ML-r2SCAN+rVV10 shifted to the HSE06 gap predicts that C₁₄H₁₄Bi₂ [P2₁] has a refractive index extrapolated to infinite wavelength of 2.04.
ML-r2SCAN+U+rVV10 shifted to the HSE06 gap gives InK₂Sb₆V [P-1] a refractive index extrapolated to infinite wavelength of 3.71.
ML-r2SCAN+rVV10 shifted to the HSE06 gap gives F₆H₁₂N₆Se₂Ti [P-1] a refractive index extrapolated to infinite wavelength of 1.69.
ML-r2SCAN+rVV10 shifted to the HSE06 gap predicts that Ba₂InLa₂Se₈Y [P1] has a refractive index extrapolated to infinite wavelength of 2.55.
ML-r2SCAN shifted to the HSE06 gap predicts that Ba3Al6Zn3SeS14 [Cc] has a refractive index extrapolated to infinite wavelength of 2.15.
ML-r2SCAN shifted to the HSE06 gap predicts that CsK2LiPb4 [Cmcm] has a refractive index extrapolated to infinite wavelength of 3.69.
ML-r2SCAN+rVV10 shifted to the HSE06 gap gives Cl₄Ga₄GdI₅Rb [P-6] a refractive index extrapolated to infinite wavelength of 2.14.
ML-r2SCAN shifted to the HSE06 gap gives Ca₂GaIrO₆ [C2/m] a refractive index extrapolated to infinite wavelength of 2.67.
ML-r2SCAN+U shifted to the HSE06 gap gives MgAl2MnO6 [P1] a refractive index extrapolated to infinite wavelength of 2.02.
ML-r2SCAN+rVV10 shifted to the HSE06 gap gives C₂Cl₄F₆OSe [P2₁/c] a refractive index extrapolated to infinite wavelength of 1.65.
ML-r2SCAN shifted to the HSE06 gap + SOC predicts that Pb₄Se₅Sr [Immm] has a refractive index extrapolated to infinite wavelength of 3.92.
ML-r2SCAN+rVV10 shifted to the HSE06 gap predicts that AlInLi₂Te₄ [I-4] has a refractive index extrapolated to infinite wavelength of 2.49.
ML-r2SCAN+U shifted to the HSE06 gap gives Ba₂F₁₄Fe₂MgNi [C2/c] a refractive index extrapolated to infinite wavelength of 1.542.
ML-r2SCAN+rVV10 shifted to the HSE06 gap gives LaRb2Cu3As2 [Pn-3m] a refractive index extrapolated to infinite wavelength of 2.99.
ML-r2SCAN+rVV10 shifted to the HSE06 gap predicts that Na9CoSi6O18 [R-3] has a refractive index extrapolated to infinite wavelength of 1.60.
ML-r2SCAN shifted to the HSE06 gap gives NdO₄Os [Pna2₁] a refractive index extrapolated to infinite wavelength of 2.70.
ML-r2SCAN+rVV10 shifted to the HSE06 gap predicts that AgGaSe₂ [I-42d] has a refractive index extrapolated to infinite wavelength of 2.70.
ML-r2SCAN shifted to the HSE06 gap + SOC predicts that Cl₆ErGeIn [P-31c] has a refractive index extrapolated to infinite wavelength of 1.95.
ML-r2SCAN+rVV10 shifted to the HSE06 gap predicts that C12H11N3OS [P-1] has a refractive index extrapolated to infinite wavelength of 1.85.
ML-r2SCAN+rVV10 shifted to the HSE06 gap gives TlEuPS4 [P21/m] a refractive index extrapolated to infinite wavelength of 2.32.
ML-r2SCAN+rVV10 shifted to the HSE06 gap gives SnBrF [Pnma] a refractive index extrapolated to infinite wavelength of 2.16.
ML-r2SCAN shifted to the HSE06 gap gives F₁₂HfSr₂Zr [R-3] a refractive index extrapolated to infinite wavelength of 1.499.
ML-r2SCAN shifted to the HSE06 gap predicts that Al₂CN₂Si [Cmc2₁] has a refractive index extrapolated to infinite wavelength of 2.17.
ML-r2SCAN shifted to the HSE06 gap gives F₁₈Mn₄Na₈OS₂ [P-1] a refractive index extrapolated to infinite wavelength of 1.545.